Machine-learning estimates, not calculations

When R-3c PrAlO3(01-12) on F-43m AlP(100) is calculated with ML-predicted r²SCAN+rVV10, the interface separation energy is 2.13 J/m2.

When Pm-3m VRh3(111) on I41/amd TaBO4(110) is calculated with ML-predicted r²SCAN+rVV10 (remark: this method failed a lab check: work of separation), the interface separation energy is 2 J/m2.

We ran ML-predicted r²SCAN+rVV10 on trigonal magnesium iodide (0001) with a tetragonal Hf3Ge2(110) overlayer (remark: this method failed a lab check: work of separation) and found that its interface separation energy is 0.34 J/m2.

When cubic V3Sn(100) with an orthorhombic dicobalt silicide (001) overlayer is calculated with ML-predicted r²SCAN+rVV10, the interface separation energy is 4.49 J/m2.

When cubic strontium oxide (100) with a cubic YZn(100) overlayer is calculated with ML-predicted r²SCAN+rVV10 (remark: this method failed a lab check: work of separation), the interface separation energy is 1.67 J/m2.

When orthorhombic Ag2GeS3(110) with a hexagonal cadmium selenide (10-10) overlayer is calculated with ML-predicted r²SCAN+rVV10, the interface separation energy is 0.48 J/m2.

When fcc silver(100) with an orthorhombic Ag3Sn(100) overlayer is calculated with ML-predicted r²SCAN+rVV10, the interface separation energy is 1.96 J/m2.

When cubic germanium telluride (111) with an orthorhombic RuGa2(010) overlayer is calculated with ML-predicted r²SCAN+rVV10, the interface separation energy is 1.54 J/m2.

We ran ML-predicted r²SCAN+rVV10 on Fddd BaAu2P4(001) on Pm-3m RbCaF3(110) and found that its interface separation energy is 0.53 J/m2.

We ran ML-predicted r²SCAN+rVV10 on cubic NbRuSb(110) with an orthorhombic Nb2B3(010) overlayer (remark: this method failed a lab check: work of separation) and found that its interface separation energy is 3.57 J/m2.

When tetragonal Y2BiO2(001) with a hexagonal Zr5Al3C(10-10) overlayer is calculated with ML-predicted r²SCAN+rVV10, the interface separation energy is 2.23 J/m2.

When tetragonal MnIr(110) with a fluorite-type PtIn2(111) overlayer is calculated with ML-predicted r²SCAN+rVV10, the interface separation energy is 2.69 J/m2.

We ran ML-predicted r²SCAN+rVV10 on cubic lanthanum hexaboride (111) with a cubic lanthanum dihydride (111) overlayer and found that its interface separation energy is 1.5 J/m2.

When trigonal SrMg2As2(0001) with an orthorhombic BiTi8O7(010) overlayer is calculated with ML-predicted r²SCAN+rVV10 (remark: this method failed a lab check: work of separation), the interface separation energy is 1.04 J/m2.

When Pm-3m ThRh3(110) on P63/mmc Ti(10-10) is calculated with ML-predicted r²SCAN+rVV10, the interface separation energy is 5.69 J/m2.

We ran ML-predicted r²SCAN+rVV10 on cubic zinc sulfide (110) with a monoclinic Sr2Ru3O10(10-1) overlayer (remark: this method failed a lab check: work of separation) and found that its interface separation energy is 0.77 J/m2.